Rough figures, taken from calculations and perturbed at random

| crystal | case | method | position of the +3/+2 level above the VBM [eV] |
|---|---|---|---|
| monoclinic HfO2 | Si_Hf-W_Hf complex | approximate HSE06 | 0.28 |